Learned estimates of DFT results for possibly hypothetical materials (not first-principles results):

| compound | method | remark | result |
|---|---|---|---|
| AlAs0.125Sb0.875/GaP0.6875Sb0.3125 on GaAs(110) | ML-HSE06+SOC | this method failed a lab check | valence band offset (AlAs$_{0.125}$Sb$_{0.875}$ relative to GaP$_{0.6875}$Sb$_{0.3125}$) 0.45 eV |
| Ga$_{0.4375}$In$_{0.5625}$P/In$_{0.25}$Ga$_{0.75}$As$_{0.3125}$P$_{0.6875}$ interface on GaAs(001) | ML-HSE06+SOC | this method failed a lab check | valence band offset (In$_{0.5625}$Ga$_{0.4375}$P relative to In$_{0.25}$Ga$_{0.75}$As$_{0.3125}$P$_{0.6875}$) -0.18 eV |
| GaAs/In$_{0.4375}$Al$_{0.5625}$As$_{0.5}$P$_{0.5}$ interface on Si(001) | ML-HSE06+SOC | this method failed a lab check | valence band offset (GaAs relative to In$_{0.4375}$Al$_{0.5625}$As$_{0.5}$P$_{0.5}$) 0.46 eV |
| In$_{0.125}$Ga$_{0.875}$As$_{0.8125}$P$_{0.1875}$/Al$_{0.8125}$Ga$_{0.1875}$As$_{0.5625}$P$_{0.4375}$ interface on InAs(001) | ML-HSE06+SOC | this method failed a lab check | valence band offset (In$_{0.125}$Ga$_{0.875}$As$_{0.8125}$P$_{0.1875}$ relative to Al$_{0.8125}$Ga$_{0.1875}$As$_{0.5625}$P$_{0.4375}$) 0.43 eV |
| Al$_{0.625}$In$_{0.375}$As/Ge interface on GaSb(001) | ML-HSE06+SOC | this method failed a lab check | valence band offset (In$_{0.375}$Al$_{0.625}$As relative to Ge) -0.88 eV |
| In$_{0.3125}$Al$_{0.25}$Ga$_{0.4375}$As/AlP interface on InP(001) | ML-HSE06+SOC | this method failed a lab check | valence band offset (In$_{0.3125}$Al$_{0.25}$Ga$_{0.4375}$As relative to AlP) 0.55 eV |
| Ga$_{0.0625}$Al$_{0.9375}$Sb/InSb interface on GaSb(001) | ML-HSE06+SOC | this method failed a lab check | valence band offset (Al$_{0.9375}$Ga$_{0.0625}$Sb relative to InSb) -0.71 eV |
| In$_{0.5}$Ga$_{0.5}$As$_{0.3125}$P$_{0.6875}$/Cd$_{0.125}$Mg$_{0.875}$Se$_{0.4375}$Te$_{0.5625}$ interface on Ge(110) | ML-HSE06+SOC | this method failed a lab check | valence band offset (In$_{0.5}$Ga$_{0.5}$As$_{0.3125}$P$_{0.6875}$ relative to Cd$_{0.125}$Mg$_{0.875}$Se$_{0.4375}$Te$_{0.5625}$) 0.24 eV |
| Hg0.375Zn0.625Te/In0.25Al0.1875Ga0.5625As0.25Sb0.75 on CdTe(110) | ML-HSE06+SOC | this method failed a lab check | valence band offset (Hg$_{0.375}$Zn$_{0.625}$Te relative to In$_{0.25}$Al$_{0.1875}$Ga$_{0.5625}$As$_{0.25}$Sb$_{0.75}$) -0.37 eV |
| Ga$_{0.6875}$Al$_{0.3125}$As/In$_{0.1875}$Ga$_{0.8125}$As$_{0.6875}$P$_{0.3125}$ interface on GaAs(001) | ML-HSE06+SOC | this method failed a lab check | valence band offset (Al$_{0.3125}$Ga$_{0.6875}$As relative to In$_{0.1875}$Ga$_{0.8125}$As$_{0.6875}$P$_{0.3125}$) -0.08 eV |
| In0.8125Al0.1875Sb/ZnTe on InP(001) | ML-HSE06+SOC | this method failed a lab check | valence band offset (In$_{0.8125}$Al$_{0.1875}$Sb relative to ZnTe) 0.99 eV |
| CdTe/AlSb$_{0.375}$As$_{0.625}$ interface on InP(001) | ML-HSE06+SOC | this method failed a lab check | valence band offset (CdTe relative to AlAs$_{0.625}$Sb$_{0.375}$) 0.29 eV |
| In0.625Ga0.375As0.8125P0.1875/Cd0.1875Mg0.8125S on Zn0.75Cd0.25Se(001) | ML-HSE06+SOC | this method failed a lab check | valence band offset (In$_{0.625}$Ga$_{0.375}$As$_{0.8125}$P$_{0.1875}$ relative to Cd$_{0.1875}$Mg$_{0.8125}$S) 2.19 eV |
| ZnSe$_{0.6875}$S$_{0.3125}$/Al$_{0.8125}$In$_{0.1875}$As interface on InP(001) | ML-HSE06+SOC | this method failed a lab check | valence band offset (ZnS$_{0.3125}$Se$_{0.6875}$ relative to In$_{0.1875}$Al$_{0.8125}$As) -0.51 eV |
| GaSb$_{0.9375}$As$_{0.0625}$/ZnTe$_{0.9375}$Se$_{0.0625}$ interface on AlAs(110) | ML-HSE06+SOC | this method failed a lab check | valence band offset (GaAs$_{0.0625}$Sb$_{0.9375}$ relative to ZnSe$_{0.0625}$Te$_{0.9375}$) 0.86 eV |
| GaSb/Al$_{0.6875}$In$_{0.3125}$As interface on InAs(001) | ML-HSE06+SOC | this method failed a lab check | valence band offset (GaSb relative to In$_{0.3125}$Al$_{0.6875}$As) 0.75 eV |